{"compound": "Tb3Ac5O12", "space_group": "P1", "method": "ML-DFT-r2SCAN", "average electron effective mass [m0]": 0.5}
{"compound": "CuPd3", "space_group": "Pbcm", "method": "ML-DFT-PBEsol", "ρ(300 K) [uOhm cm]": 8}